At the ML-r2SCAN level, Zn3V2O8 [P2_1] shows a predicted band gap of 3.0 eV.